Machine-learning estimates, not calculations

1. 4H-SiC in P63mc, O on C's site next to Sc on Si's site: ML-predicted HSE06 (remark: shallow levels aren't counted) trap level E<sub>t</sub> − E<sub>v</sub> (0/+) 2.52 eV
2. SnO in P4/nmm, Re<sub>i</sub> diffusion, tetragonal, q=+2: estimated r²SCAN migration barrier 1.16 eV
3. Si<sub>2</sub>N<sub>2</sub>O in Cmc2<sub>1</sub>, Co<sub>i</sub> diffusion, orthorhombic, q=+3: ML-estimated r²SCAN migration barrier 0.77 eV
4. GaN, Ti<sub>Ga</sub>–C<sub>Ga</sub> center: ML-estimated HSE06 (remark: shallow levels aren't counted) trap level E<sub>t</sub> − E<sub>v</sub> (0/+) 2.99 eV